Values estimated by a neural network for possibly hypothetical materials (not simulated directly).

Q: What does ML-DFT (r2SCAN) give for a (2 2 1) slab of Sc4C3O in Pm-3m, no. 221?
A: The surface energy is 1.49 J/m^2.

Task: estimate the ML-DFT (r2SCAN) result for Al4Os3RuSi2 in Amm2, no. 38.
Answer: shear modulus G 142 GPa

Task: estimate the ML-r2SCAN with hybrid band edges result for a-Ga0.9Ta0.1O1.6 in contact with GaN (remark: a learned potential made the glass; this method failed a lab check).
Answer: conduction band discontinuity (Ga0.9Ta0.1O1.6 relative to GaN) 0.66 eV

Task: estimate the ML-r2SCAN+rVV10 result for amorphous Ca/B-doped SiO2 (17 cation % Ca and 4 cation % B) (remark: a learned potential made the glass).
Answer: elastic modulus 63 GPa

Q: What does ML-r2SCAN+rVV10 with HSE06 band edges give for the tetragonal CaO2(001)/tetragonal RbN3(101) interface, coincidence cell 2?
A: The valence band step from RbN3 to CaO2 is -0.13 eV.

Task: estimate the ML-r2SCAN+rVV10 result for Sc2Ga3Co2C in P3.
Answer: estimated energy band gap 0.00 eV

Task: estimate the ML-DFT (r2SCAN) result for PbPu2Ca2Sr3O12 in P21/c, no. 14.
Answer: estimated energy band gap 1.19 eV

Task: estimate the ML-r2SCAN+U+rVV10 result for a (1 0 1) slab of CoNiO2 in P21/m, no. 11.
Answer: valence band maximum below the vacuum level 4.89 eV

Q: What does ML-r2SCAN with HSE06 band edges give for F on O's site in LaGaO3 in Pnma (remark: further charges may be stable)?
A: The (+/0) charge transition level above the VBM is 5.33 eV.

Q: What does ML-DFT (r2SCAN) give for Pd7Fe2 in Fmmm, no. 69?
A: The estimated energy band gap is 0.00 eV.

Task: estimate the ML-RPBE result for a (0 0 1) slab of Zn2GaTi5 in I4/mcm, no. 140.
Answer: ΔE_N (RPBE) -3.15 eV

Q: What does ML-r2SCAN+rVV10 with HSE06 band edges give for R-3 La4Ti3O12(0001) on P63mc InN(11-20)?
A: The valence band step from InN to La4Ti3O12 is -1.76 eV.

Task: estimate the ML-DFT (r2SCAN) result for the interface between Pd3Tc and a-ZrO2 (remark: a learned potential made the glass; this method failed a lab check).
Answer: effective work function 4.63 eV

Task: estimate the ML-r2SCAN with HSE06 band edges result for In2AsP(001) covered by Mg2Er (remark: this method failed a lab check; 4f levels left out).
Answer: Schottky barrier height for electrons -0.33 eV

Task: estimate the ML model of the study of a defect (r2SCAN, against HSE06's band edges, with one trapped carrier's self-interaction removed) result for P_{S} in GaMg4AgY3K3Se3S9 in P3, no. 143 (remark: further charges may be stable).
Answer: defect formation enthalpy at mid-gap E_F under the growth conditions most favourable to the defect 2.06 eV

Task: estimate the ML-DFT (r2SCAN) result for VCuHTeO6 in P21/c, no. 14.
Answer: m_h* 10.1 m0

Q: What does ML-r2SCAN, from the Fermi surface give for Ag2TiSc4Hf in Cmm2, no. 35?
A: The mean intraband plasma frequency is 2.17 eV.

Task: estimate the ML-r2SCAN+rVV10 result for Bi(0001) in contact with MgSiN2(010) (β-NaFeO2 structure) (remark: this method failed a lab check).
Answer: separation work 0.44 J/m^2

Q: What does ML-DFT (r2SCAN) give for ZnMn2F8 in P4/mcc, no. 124?
A: The estimated energy band gap is 1.29 eV.

Task: estimate the ML-DFT (r2SCAN) result for Au in Cu at 800 K.
Answer: Gibbs energy of GB segregation -0.32 eV

Task: estimate the ML-r2SCAN+rVV10 result for C15H9F5Br2O in P-1.
Answer: conduction-band effective mass 5.8 m0

Task: estimate the ML-hybrid DFT (HSE06) result for Au_{Ra} in Au2RaS4 in I41/a, no. 88 (remark: further charges may be stable).
Answer: (0/-) charge transition level above the VBM 0.78 eV

Task: estimate the ML-DFT (r2SCAN) result for a (1 1 2) slab of CoTi2Si2 in C2/m, no. 12.
Answer: electron work function 4.52 eV

Q: What does an ML model of the study of adsorption in HSE06 (starting from r2SCAN+rVV10's structures) give for a (11-20) slab of Nb4P3N in R3m, no. 160?
A: The ΔE_O* (HSE06) is -1.74 eV.

Task: estimate the ML-r2SCAN with hybrid band edges result for amorphous Ta0.9Si0.1O2.45 on Si (remark: a learned potential made the glass; this method failed a lab check).
Answer: conduction band discontinuity (Ta0.9Si0.1O2.45 relative to Si) 0.63 eV

Q: What does ML-r2SCAN with HSE06 band edges give for W_{Sb} in double perovskite YSr2SbO6 (remark: further charges may be stable)?
A: The (0/-) charge transition level above the VBM is 4.76 eV.

Q: What does ML-DFT (r2SCAN) give for Al2ZnSc in Cmcm, no. 63?
A: The free-carrier plasma frequency is 4.34 eV.

Task: estimate the ML-hybrid DFT (HSE06) result for MnZn2SeS6 in C2/c, no. 15.
Answer: estimated energy band gap 0.68 eV

Q: What does ML-r2SCAN with HSE06 band edges give for Si(111) covered by CoSn2, with interfacial Au (remark: this method failed a lab check)?
A: The Schottky barrier height for electrons is 0.64 eV.

Task: estimate the ML-DFT (r2SCAN) result for Al4Pt2V in R-3m, no. 166.
Answer: estimated energy band gap 0.00 eV

Task: estimate the ML-r2SCAN+rVV10 result for CaCsP in P63/mmc, no. 194 (at a temperature of 300 K).
Answer: lattice thermal conductivity without isotope scattering 2.17 W/mK

Task: estimate the ML-r2SCAN+rVV10 with HSE06 band edges result for the cubic Cs2SnCl6(110)/rhombohedral BaSiF6(11-20) interface.
Answer: valence band step from BaSiF6 to Cs2SnCl6 2.22 eV